Estimates, from a fitted model

Columns: ML-estimated room-temperature thermal conductivity [W/m·K]; ML-estimated bulk modulus K [gigapascals]; ML-estimated Debye θ [K]; ML-estimated indentation hardness [HV]
Ga6CoTe2 = 13 62 245 323
Nd3VCo6As8 = 4.7 102 326 612
Cd0.68Sr0.32F2 = 2.0 74 313 165
NaAgTe = 0.61 32.5 172 57
Mn(DyS2)2 = 2.5 73 266 317
KBa2ReO6 (Fm-3m) = 1.5 80 268 501
NaInTe1.8Se0.2 = 0.59 22.3 157 100
InSnS3 (R-3) = 1.2 35.1 213 180
Bi3PdO3F5 = 1.1 61 244 276
Rb2LiBiCl6 = 0.44 20.0 180 70
Sr9ZnIn2S7Se6 = 0.9 49.7 249 275
SeTeZr = 3.3 34.2 200 144
Ca2.97Fe0.03Al2Si3O12H0.28 = 6.0 165 815 1463
Co0.97CuSn1.03S4 = 2.0 82 318 364
K6NiS4 = 1.3 23.0 231 116
AgBSe2 = 1.0 69 213 324